Cs7U2Br14Cl3 (Cc) by ML-r²SCAN+rVV10 => effective mass of electrons 16.6 m_0